Estimates, from a fitted model

Columns: ML-estimated modulus of elasticity [GPa]; ML-estimated hardness [GPa]
Ti0.1Zr0.9Co2 | 195, 10
Cd3Ge2 | 61, 2.4
AlFe2C | 243, 7.8
Al2Fe3Ge3 | 192, 5.9
Sc0.98Y0.02B6 | 210, 26
Cr0.55Pt0.45Te2 | 64, 1.9
BaCrFeSb2 | 68, 2.9
Cu2Ga0.11Ge0.89Se3 [Imm2] | 55, 2.5
Nb0.561Cr0.366Mn0.1Fe1.973 | 245, 10
Li6.5Si0.03Sn1.97 | 49.2, 2.1
Ti0.65Ta0.1067Zr0.0033V0.24C | 470, 33
Nb0.51Mn2.49 | 203, 7.3
Ti0.54Ta0.22W0.024V0.216C | 485, 33
Zr0.9Y0.1O1.926 | 215, 14
Ge3Pt2O | 131, 6.4
HfZrTaNbVC5 | 455, 28
Sm3NbPd2 | 64, 2.3
Ta0.02V0.98C | 457, 31
Ti0.1V0.9C | 459, 33
V(FeB)2 | 381, 16
Nb0.4224Zr0.0176Ta0.48V0.08C | 493, 29
Ni0.3V0.7 | 201, 6.7
DySe | 92, 2.3
RbBC | 142, 9